Estimated by a model fitted to DFT

[ML-predicted HSE06] baddeleyite-type HfO2, Al on Hf's site next to Sr on Hf's site: binding energy of the pair in charge state 0 = 1.73 eV
[ML-estimated HSE06] α-quartz SiO2, empty O lattice site and an extra Na atom between lattice sites on neighbouring sites (remark: shallow levels aren't counted): transition level below conduction band (0/-1) = 1.23 eV
[ML-HSE06] Si-I, interstitial Cr next to interstitial Cr (remark: shallow levels aren't counted): +1/0 level relative to the VBM = 0.99 eV
[surrogate HSE06] α-Al2O3, gallium in place of one aluminum atom next to substitutional nitrogen on the oxygen sublattice (remark: shallow levels aren't counted): (+3/+1) level measured from the valence band maximum = 1.05 eV
[ML-predicted HSE06] 4H-SiC, extra Co atom between lattice sites with Be at a site normally held by Si as its nearest neighbour: reaction energy gain for Be_Si(-1) + Co_i(+1) → Be_Si–Co_i(0) = 2.6 eV